formula  functional  remark  change in threshold voltage [V]
amorphous SiO2/HfO2 stack with an oxide layer whose cations are 50% terbium and 50% zirconium  ML-r²SCAN  a learned potential made the glass; this method failed a lab check; the HfO2 is largely crystalline  -0.247